Estimates for ideal, clean interfaces

With ML-predicted r²SCAN+rVV10, we obtain for TaAs2 (20-1) grown on CuAl2 (110) an interface separation energy of 1.9 J/m^2.

Calculations on Ag3Sn (001) grown on Ta (100) with ML-predicted r²SCAN+rVV10 yield an interface separation energy of 3.1 J/m^2.

With ML-predicted r²SCAN+rVV10, we obtain for P-62m TaN(10-10) on Cmcm NiB(110) an interface separation energy of 4.2 J/m^2.

With ML-predicted r²SCAN+rVV10, we obtain for CrN (100) grown on SnF4 (001) an interface separation energy of 1.2 J/m^2.

Calculations on NbAs (001) grown on NbRh3 (110) with ML-predicted r²SCAN+rVV10 yield an interface separation energy of 4.7 J/m^2.

Calculations on PbBr2 (001) grown on rhombohedral InSe (0001) with ML-predicted r²SCAN+rVV10 yield an interface separation energy of 0.2 J/m^2.

With ML-predicted r²SCAN+rVV10, we obtain for ZnSiN2 (010) grown on CsCuO (100) an interface separation energy of 0.9 J/m^2.

With ML-predicted r²SCAN+rVV10, we obtain for TaN (10-11) [P-6m2] grown on KHoS2 (10-14) (remark: this method failed a lab check: work of separation) an interface separation energy of 2.1 J/m^2.

Calculations on CoAsS (010) grown on Cu3NbSe4 (100) with ML-predicted r²SCAN+rVV10 yield an interface separation energy of 0.9 J/m^2.

With ML-predicted r²SCAN+rVV10, we obtain for CaSnO3 (001) covered by V (110) (remark: this method failed a lab check: a work of adhesion's change between two substrates) a work of interfacial separation per unit area of 4.5 J/m^2.

With ML-predicted r²SCAN+rVV10, we obtain for YNi2 (111) grown on CaCd2As2 (10-11) (remark: this method failed a lab check: work of separation) an interface separation energy of 2.1 J/m^2.

With ML-predicted r²SCAN+rVV10, we obtain for CoGa (111) grown on Ti3InN (111) an interface separation energy of 4.4 J/m^2.